Q: What does ML-HSE06 give for a Co dopant on a Mg site (Co$_{Mg}$) in ordered MgSn$_{0.5}$Ge$_{0.5}$N$_2$ (Pmn2$_1$, no. 31) (remark: further charges may be stable)?
A: The donor level (+/0) above E$_v$ is 1.0 eV.

Q: What does ML-r2SCAN+rVV10 with HSE06 band edges give for C on Sb's site in GaSb (P63mc) (remark: further charges may be stable)?
A: The donor level (+/0) above E$_v$ is 0.0 eV.

Task: estimate the ML-DD-RSH-CAM result for a Bi-site vacancy (V$_{Bi}$) in intermetallic Zr$_2$Pt$_2$GaBi (I$\bar{4}$2d, no. 122) (remark: further charges may be stable).
Answer: donor level (+/0) above E$_v$ 0.4 eV

Task: estimate the ML-HSE06 result for an I dopant on a Te site (I$_{Te}$) in Sr$_6$TeO$_5$ (C2/m, no. 12) (remark: further charges may be stable).
Answer: donor level (+/0) above E$_v$ 3.3 eV

Q: What does ML-r2SCAN with HSE06 band edges give for interstitial H (H$_{i}$) in zinc indium gallium oxide Zn$_3$InGaO$_6$ (R3m, no. 160) (remark: further charges may be stable)?
A: The donor level (+/0) above E$_v$ is 2.8 eV.

Q: What does ML-r2SCAN+rVV10 with HSE06 band edges give for a P dopant on a Cr site (P$_{Cr}$) in samarium chromium sulfide SmCrS$_3$ (Pnma, no. 62) (remark: further charges may be stable; 4f levels left out)?
A: The donor level (+/0) above E$_v$ is 0.7 eV.

Q: What does ML-DD-RSH-CAM give for a N-site vacancy (V$_{N}$) in CaZn$_3$SiN$_4$ (I4$_1$/a, no. 88) (remark: further charges may be stable)?
A: The donor level (+/0) above E$_v$ is 3.2 eV.

Task: estimate the ML-r2SCAN with HSE06 band edges result for N on O's site in BeO (P63mc) (remark: further charges may be stable).
Answer: donor level (+/0) above E$_v$ 1.4 eV

Task: estimate the ML-r2SCAN with HSE06 band edges result for a Cu dopant on a Ge site (Cu$_{Ge}$) in CaGe$_4$O$_9$ (C2, no. 5) (remark: further charges may be stable).
Answer: donor level (+/0) above E$_v$ 1.2 eV

Q: What does ML-HSE06 give for a Cl dopant on an O site (Cl$_{O}$) in silver cobalt platinum oxide AgCoPtO$_4$ (Imma, no. 74) (remark: further charges may be stable)?
A: The donor level (+/0) above E$_v$ is 1.5 eV.

Q: What does ML-HSE06 give for Te on Si's site in Mg2Si2As3P (C2) (remark: further charges may be stable)?
A: The donor level (+/0) above E$_v$ is 1.1 eV.

Task: estimate the ML-DD-RSH-CAM result for an O-site vacancy (V$_{O}$) in C$_{12}$H$_9$InO$_6$ (Pmc2$_1$, no. 26) (remark: further charges may be stable).
Answer: donor level (+/0) above E$_v$ 2.5 eV

Q: What does ML-HSE06 give for a Ni dopant on a Mo site (Ni$_{Mo}$) in barium molybdenum oxide Ba$_7$Mo$_4$O$_{19}$ (C2/m, no. 12) (remark: further charges may be stable)?
A: The donor level (+/0) above E$_v$ is 0.9 eV.

Q: What does ML-r2SCAN with HSE06 band edges give for a S-site vacancy (V$_{S}$) in zinc tin sulfide Zn$_2$SnS$_4$ (Pnma, no. 62) (remark: further charges may be stable)?
A: The donor level (+/0) above E$_v$ is 0.8 eV.

Q: What does ML-HSE06 give for a F dopant on a S site (F$_{S}$) in SiS$_2$ (P2$_1$/c, no. 14) (remark: further charges may be stable)?
A: The donor level (+/0) above E$_v$ is 2.0 eV.

Task: estimate the ML-r2SCAN+rVV10 with HSE06 band edges result for a F dopant on a Se site (F$_{Se}$) in TeSe (P1, no. 1) (remark: further charges may be stable).
Answer: donor level (+/0) above E$_v$ 0.5 eV

Task: estimate the ML-HSE06 result for a Se dopant on a P site (Se$_{P}$) in Cu$_4$SiP$_8$ (I4$_1$/a, no. 88) (remark: further charges may be stable).
Answer: donor level (+/0) above E$_v$ 1.4 eV

Q: What does ML-r2SCAN with HSE06 band edges give for a Pt dopant on a Ta site (Pt$_{Ta}$) in CsTaB$_2$O$_6$ (Pmn2$_1$, no. 31) (remark: further charges may be stable)?
A: The donor level (+/0) above E$_v$ is 1.2 eV.

Q: What does ML-HSE06 give for Br on O's site in TbTaO4 (C2/c) (remark: further charges may be stable; 4f levels left out)?
A: The donor level (+/0) above E$_v$ is 4.4 eV.

Q: What does ML-HSE06 give for a Li dopant on a Mg site (Li$_{Mg}$) in MgGeO$_3$ (C2/c, no. 15) (remark: further charges may be stable)?
A: The donor level (+/0) above E$_v$ is 0.2 eV.

Task: estimate the ML-HSE06 result for Cl on Se's site in BiRhSe (P213) (remark: further charges may be stable).
Answer: donor level (+/0) above E$_v$ 0.7 eV

Task: estimate the ML-DD-RSH-CAM result for a W dopant on a Ta site (W$_{Ta}$) in tantalum vanadium oxide Ta$_9$VO$_{25}$ (I$\bar{4}$, no. 82) (remark: further charges may be stable).
Answer: donor level (+/0) above E$_v$ 3.7 eV

Task: estimate the ML-HSE06 result for O on F's site in BaHfF6 (Cmme) (remark: further charges may be stable).
Answer: donor level (+/0) above E$_v$ 2.4 eV

Q: What does ML-r2SCAN with HSE06 band edges give for a Cl dopant on an O site (Cl$_{O}$) in ordered Mg$_{0.75}$Zn$_{0.25}$O (Cm, no. 8) (remark: further charges may be stable)?
A: The donor level (+/0) above E$_v$ is 4.2 eV.

Q: What does ML-HSE06 give for an Al dopant on a Cd site (Al$_{Cd}$) in HgCd$_2$Se$_2$S (Cmc2$_1$, no. 36) (remark: further charges may be stable)?
A: The donor level (+/0) above E$_v$ is 1.2 eV.

Task: estimate the ML-HSE06 result for the point defect Li_i in AgSnO5As (C2/c, monoclinic) (remark: further charges may be stable).
Answer: donor level (+/0) above E$_v$ 2.3 eV

Task: estimate the ML-r2SCAN+rVV10 with HSE06 band edges result for F on Se's site in GeSe2 (P21/c) (remark: further charges may be stable).
Answer: donor level (+/0) above E$_v$ 1.1 eV

Q: What does ML-HSE06 give for an Ag dopant on a N site in CuSCN (R3m) (remark: further charges may be stable)?
A: The donor level (+/0) above E$_v$ is 0.4 eV.

Q: What does ML-HSE06 give for the S self-interstitial (S$_{i}$) in copper vanadium sulfide Cu$_3$VS$_4$ (P$\bar{4}$3m, no. 215) (remark: further charges may be stable)?
A: The donor level (+/0) above E$_v$ is 0.1 eV.

Task: estimate the ML-DD-RSH-CAM result for antisite In on the Ca sublattice (In$_{Ca}$) in calcium indium arsenide Ca$_3$In$_2$As$_4$ (C2/c, no. 15) (remark: further charges may be stable).
Answer: donor level (+/0) above E$_v$ 0.5 eV

Q: What does ML-r2SCAN with HSE06 band edges give for the O self-interstitial (O$_{i}$) in Gd$_4$GeO$_8$ (Pnma, no. 62) (remark: further charges may be stable)?
A: The donor level (+/0) above E$_v$ is 0.8 eV.

Q: What does ML-r2SCAN with HSE06 band edges give for interstitial H (H$_{i}$) in iridium selenide Ir$_2$Se$_3$ (Pbcn, no. 60) (remark: further charges may be stable)?
A: The donor level (+/0) above E$_v$ is 1.1 eV.